Machine-learning estimates, not calculations

[ML-HSE06] 3C-SiC, substitutional W on the C sublattice diffusing with a C vacancy carrying total charge +1: energy barrier for diffusion (excluding formation) = 5.65 eV